Na2LiNbS4 [P-1] by ML-TASK → predicted energy gap 2.70 eV
LiSc2HfO2N2 [P-43m] by ML-r2SCAN+rVV10 → predicted energy gap 0.00 eV
CrAgAu2 [Pm] by ML-DFT (r2SCAN) → predicted energy gap 0.00 eV
Ba4Sr3Mg [P4/mmm] by ML-DFT (r2SCAN) → predicted energy gap 0.00 eV